Task: estimate the ML-r²SCAN result for YLuFe6Ru in R32.
Answer: product of bulk resistivity and mean free path (ρ0λ) along the optimal axis 17.9 ×10⁻¹⁶ Ω m²

Q: What does ML-r²SCAN+rVV10 give for Eu2GaN3 in I-4m2?
A: The vib. free energy (200 K) is 38.0 meV/atom.

Q: What does ML-r²SCAN+rVV10 shifted to the HSE06 gap give for PtGeSeS2 in C2/m?
A: The direct contribution to the absorption coefficient at 589 nm is 0.1 per μm.

Q: What does ML-r²SCAN give for Rb2BeH2Pd in I4/mmm?
A: The C13 is 8 GPa.

Q: What does ML-HSE give for Ca7V9S16 in P-1?
A: The maximum on-site magnetic moment is 2.50 μB.

Q: What does ML-r²SCAN give for ordered Hf0.4Ti0.6N in R-3m?
A: The hyperbolic window width is 0.000 eV.

Task: estimate the ML-r²SCAN+U result for La5W2O12 in C2/m.
Answer: average volume per atom 15.3 Å³ per atom

Task: estimate the ML-HSE result for chromium thiophosphate in C2/m.
Answer: optical polarizability 18.9 Å³ per formula unit

Task: estimate the ML-r²SCAN result for Y2AgGa3 in Cm.
Answer: unscreened Drude plasma energy 3.42 eV

Q: What does ML-r²SCAN shifted to the HSE06 gap give for LiGaSi2As4 in I-4?
A: The refractive index extrapolated to infinite wavelength is 3.15.

Q: What does ML-r²SCAN+rVV10 give for MgZr3S6 in P-3m1?
A: The product of bulk resistivity and mean free path (ρ0λ) along the optimal axis is 17.6 ×10⁻¹⁶ Ω m².

Q: What does ML-r²SCAN+rVV10 give for GeY4Se5 in I4/m?
A: The plasmonic quality factor −ε1/ε2 at 633 nm is 0.02.

Task: estimate the ML-r²SCAN + spin-orbit coupling result for rubidium bromide in Fm-3m.
Answer: VB spin-splitting coefficient α 0.0000 eV Å

Task: estimate the ML-r²SCAN shifted to the HSE06 gap result for Rb2KScF6 in R-3.
Answer: refractive index extrapolated to infinite wavelength 1.425

Q: What does ML-r²SCAN give for Rh3PtNi4 in P4/mmm?
A: The Pugh's ratio B/G is 2.19.

Q: What does ML-r²SCAN+U give for GaVTeO6 in Amm2?
A: The max. phonon frequency is 939 1/cm.